Machine-learning estimates, not calculations

Crystal	Functional	Remark	Result
CuAu(101) on Ni2Si(101) (Co2Si structure)	estimated r²SCAN+rVV10	this method has passed no lab check, and failed one on pairs that react	ideal work of separation (W_sep) 2.96 J m⁻²
TiAl-ended Ti3AlC (001)–Os (0001) interface	estimated r²SCAN+rVV10	this method has passed no lab check, and failed one on pairs that react	ideal work of separation (W_sep) 4.48 J m⁻²
Mo2C (111)/RuSb2 (010) junction	estimated r²SCAN+rVV10	this method failed a lab check: work of separation	separation work 2.86 J m⁻²
Ti-ended Ti2SC (0001)–Tl (0001) interface	estimated r²SCAN+rVV10	this method has passed no lab check, and failed one on pairs that react	ideal work of separation (W_sep) 2.3 J m⁻²